These calculated values have been blurred a little, so none is exact

* hexagonal La2O3, Al_La-Y_La complex: approximate HSE06 binding energy for Al_La(0) + Y_La(0) → Al_La–Y_La(0) 0.42 eV
* cubic Sc2O3 (Ia-3), F_O-V_O pair: approximate HSE06 binding energy (positive if they attract) (F_O(0) + v_O(0) → F_O–v_O(0)) -0.06 eV
* wurtzite GaN, Al atom occupying a Ga site next to Mg in place of one Ga atom: approximate HSE06 binding energy (positive if they attract) (Al_Ga(0) + Mg_Ga(-1) → Al_Ga–Mg_Ga(-1)) 0.1 eV
* hafnon (HfSiO4), substitutional fluorine on the oxygen sublattice next to yttrium at a hafnium site: approximate HSE06 +1/0 level relative to the VBM -0.11 eV